Properties predicted by machine learning for real and hypothetical materials (not first-principles results)

Crystal; Space group; Theory; Conduction-band spin-splitting coefficient α [eV Å]
rhombohedral V₂Cu₂BaO₈; R3̄m, no. 166; ML-r2SCAN+SOC; 0.0000
triclinic BiSnRb₂P₄; P1̄, no. 2; ML-r2SCAN+SOC; 0.0000
monoclinic Li₆H₅Cl; C2/m, no. 12; ML-r2SCAN+SOC; 0.0000
rhombohedral GeRhSe₇Cl₅; R3̄c, no. 167; ML-r2SCAN+SOC; 0.0000
orthorhombic TiRbCsSe₂S; Ima2, no. 46; ML-r2SCAN+SOC; 0.0819
HfW2O8; P-3m1; ML-r2SCAN+SOC; 0.0000
orthorhombic Rb₂HAsO₃; Pnma, no. 62; ML-r2SCAN+SOC; 0.0000
rhombohedral GdYH₆; R3̄m, no. 166; ML-r2SCAN+SOC; 0.0000
monoclinic Ca₂Li₃SbO₆; C2/m, no. 12; ML-r2SCAN+SOC; 0.0000
trigonal BeSrAsH; P3m1, no. 156; ML-r2SCAN+SOC; 0.0959
triclinic Sn₄Ga₄Nb₃PO₂₀; P1, no. 1; ML-r2SCAN+SOC; 0.0673
cubic YTlCs₂F₆; Fm3̄m, no. 225; ML-r2SCAN+SOC; 0.0000
triclinic PdC₆N₄H₈Br₂; P1̄, no. 2; ML-r2SCAN+SOC; 0.0000
trigonal AgSrKH₄; P3m1, no. 156; ML-r2SCAN+SOC; 0.0958
Li2BaPH; Cmcm; ML-r2SCAN+SOC; 0.0000
triclinic Sn₂NaKFr₃H₃Cl₁₂; P1̄, no. 2; ML-r2SCAN+SOC; 0.0000
monoclinic C₃H₅ClFe₂N₄S; C2/c, no. 15; ML-r2SCAN+SOC; 0.0000
FBr; Cmcm; ML-r2SCAN+SOC; 0.0000
C11H12INO3; P-1; ML-r2SCAN+SOC; 0.0000
SrBeOSe; Pnma; ML-r2SCAN+SOC; 0.0000
monoclinic AgPO₄; P2₁/c, no. 14; ML-r2SCAN+SOC; 0.0000
Ba2SnH6; Fm-3m; ML-r2SCAN+SOC; 0.0000
rhombohedral Rb₆K₆H₈SeS; R3, no. 146; ML-r2SCAN+SOC; 0.0709
orthorhombic Ag₂KCl₃; Cmcm, no. 63; ML-r2SCAN+SOC; 0.0000